ML estimates for materials that may not exist

## BaTiO3/PbSnO3 on PbZrO3(001)
an ML model of a dielectric-dependent hybrid with spin–orbit coupling results
remark: this method failed a lab check
VBM of BaTiO3 relative to PbSnO3: -0.1 eV

## La2 Mg3 N6 Te1 Th2 (P42/nmc)
ML-HSE06 results
estimated band gap: 1.8 eV

## Cu1 Ge1 Mo1 (P3212), (11-22) slab
an ML model of the study of adsorption in HSE06+D4 (starting from r2SCAN's structures) results
HSE06-D4 adsorption energy of OH: -0.9 eV

## Ca5 Mn5 O13 (P4/m)
ML-r2SCAN+U and PBEsol+U results
clamped-ion dielectric permittivity ε(∞): 7.6

## FeB5H6C5N2Cl6 (P-1)
ML-r2SCAN+rVV10 results
remark: without LO-TO splitting
ω_max(Γ): 3245 cm-1

## Pt2 S7 Sr2 (Fd-3m), neutral sulfur vacancy (V_S), S-rich chemical potentials
ML-r²SCAN results
E_f: 0.4 eV

## F2 Fe1 Lu1 O7 (Fd-3m), (110) slab
ML-RPBE results
chlorine adsorption energy calculated with the RPBE functional: 0.3 eV

## V3Sb (Pm-3n)
ML-r²SCAN results
ρ(300 K): 94 μΩ-cm

## Cs1 Na2 O4 Si1 Tl1 (Ima2)
ML-r2SCAN+rVV10 results
heat of formation: -2.1 eV/atom

## Cu1 P5 Ru1 Te1 (Pbca)
ML-r²SCAN results
CBM effective mass: 0.6 m_0

## amorphous Sn54Al46 oxide
ML-r2SCAN+rVV10 results
remark: a learned potential made the glass
formation energy per atom: -2.3 eV/atom

## Al0.9375Ga0.0625P/Al0.125Ga0.875As0.5625Sb0.4375 on AlAs(001)
ML-HSE06 with spin–orbit coupling results
remark: this method failed a lab check
CBM of Al0.125Ga0.875As0.5625Sb0.4375 relative to Al0.9375Ga0.0625P: 0.5 eV

## Fm-3m Al(100) on R-3m LaCuO2(01-12)
ML-r2SCAN+rVV10 with HSE06 band edges results
remark: this method failed a lab check
electron injection barrier: 1.1 eV

## PtIn2(111) contact on K2PtS2(001)
ML-r2SCAN+rVV10 with HSE06 band edges results
remark: this method failed a lab check
electron injection barrier: 1.2 eV

## In1 O3 Sc1 (Pnma), indium antisite on the scandium site (In_Sc), Δμ at the growth limit of lowest defect ΔH_f
ML-r2SCAN with HSE06 band edges results
remark: further charges may be stable
formation energy ΔE_f with the Fermi level at the center of the bandgap: 0.2 eV

## Ca1 Ge2 Ir2 (P4/nmm)
ML-r²SCAN results
plasma frequency: 4.0 eV